Surrogate-model predictions

formula & symmetry & system & theory & result \\
\hline
HfO2 & Pca21 & Pd migration by the interstitial mechanism, polar orthorhombic, charge +2 & ML-predicted HSE & migration barrier 2.23 eV \\
4H-SiC & - & (O_{C} + Sc_{Si}) complex & surrogate HSE & binding energy (positive if they attract) (O_C(+2) + Sc_Si(-1) → O_C–Sc_Si(+1)) 2.41 eV \\